Crystal; Space group; Case; Theory; Result
CdAlTeSe; I212121; -; ML-r²SCAN; highest phonon frequency 370 cm-1
In3Ti2N5; P3, No. 143; neutral missing In atom, In-rich growth conditions; ML-r²SCAN; unrelaxed formation energy 2.96 eV
Pd8Sn2Te; C2/m, No. 12; -; ML-r²SCAN; resistivity times mean free path 15.4 ×10⁻¹⁶ Ω m²
Na4WO5; C2/c, No. 15; -; ML-r²SCAN; density 4.73 g/cm³